Estimated by a model fitted to DFT

Q: What does ML-estimated r2SCAN+rVV10 give for Fm-3m Ca(110) on Cm ScAl3N4(010) [wurtzite (11-20)] (remark: this method failed a lab check: work of separation)?
A: The work of separation is 1.46 J/m2.